Surrogate-model predictions

Li₂Te(111) [Fm3̄m] grown on CaMgC₂O₆(101̄4) [R3̄] was studied in surrogate r2SCAN+rVV10, where its work of separation equals 0.69 J/m^2. W(111) [Im3̄m] grown on B₆O(101̄1) [R3̄m] was studied in surrogate r2SCAN+rVV10 (remark: this method failed a lab check: work of separation), where its work of separation equals 3.56 J/m^2. P4/nmm CaHI(001) on Pn-3m SiC2N4(100) was studied in surrogate r2SCAN+rVV10, where its work of separation equals 0.38 J/m^2. Within surrogate r2SCAN+rVV10, Os(0001) on BaO-ended BaTiO3(001) (cubic perovskite structure) (remark: this method failed a lab check: a work of adhesion's change between two substrates) is found to have a work of separation of 0.88 J/m^2.